Machine-learning estimates, not calculations

Within ML-predicted HSE06, the Ta-on-Hf substitution and one Mn atom in place of a host Hf atom side by side in monoclinic HfO2 is found to have a complex binding energy for total charge -3 of 0.29 eV.
Within ML-predicted HSE06, a complex of Li substituting for Al and a vacancy left by a missing Al atom at nearest-neighbour separation in corundum (Al2O3) is found to have a fixed-charge binding energy for Li_Al(0) + v_Al(0) → Li_Al–v_Al(0) of 1.45 eV.
Within ML-HSE06, gold substituting for silicon paired with magnesium on the carbon site in 4H-SiC is found to have a binding energy of the complex formed via Au_Si(-1) + Mg_C(+1) → Au_Si–Mg_C(0) of 3.06 eV.
Ba at a site normally held by Zr directly beside one I atom in place of a host O atom in monoclinic ZrO2 in P21/c was studied in ML-HSE06 (remark: shallow levels aren't counted), where its ε(+4/+3) referenced to the valence band edge equals 0.22 eV.